Approximate values: calculated results with some random noise added.

Modelling the Re impurity in Al at T = 550 K with approximate r2SCAN, one finds that the GB segregation free energy is -0.02 eV.
The approximate r2SCAN result for the GB segregation free energy of the Cu impurity in Pd at T = 750 K is about -0.15 eV.
Evaluating the GB segregation free energy for the F impurity in Mo at T = 600 K with approximate r2SCAN gives about -3.50 eV.
Approximate r2SCAN predicts the GB segregation free energy for the F impurity in Ta at T = 750 K to be -1.1 eV.
[approximate r2SCAN] The GB segregation free energy for Pb in Ta at 700 K is about -0.64 eV.
Modelling the K impurity in Co at T = 400 K with approximate r2SCAN, one finds that the GB segregation free energy is about -2.53 eV.
Checked the approximate r2SCAN GB segregation free energy for the As impurity in Cu at T = 800 K and got about -0.75 eV.
